These calculated values have been blurred a little, so none is exact

| Crystal | Case | Functional | Remark | Result |
|---|---|---|---|---|
| α-Al2O3 | Si on Al's site next to a vacancy of O | approximate HSE06 | Si_Al–v_O can rearrange into a lower defect | binding energy (positive if they attract) (between neutral defects) 1.05 eV |
| hafnon, HfSiO4 | complex of a Ti atom occupying a Hf site and a Si vacancy | approximate HSE06 | Ti_Hf–v_Si can rearrange into a lower defect | ε(-1/-3) − E_V 2.88 eV |
| bixbyite In2O3 | single Zn atom replacing In directly beside the Zn-on-In substitution | approximate HSE06 | - | energy lowering upon pairing, Zn_In(0) + Zn_In(0) → Zn_In–Zn_In(0) 1.93 eV |
| 4H-SiC | nearest-neighbour pair of a vacancy left by a missing Si atom and the Si monovacancy | approximate HSE06 | v_Si–v_Si(0) can rearrange into a lower defect; v_Si can rearrange into a lower defect | binding energy in the neutral charge state 0.84 eV |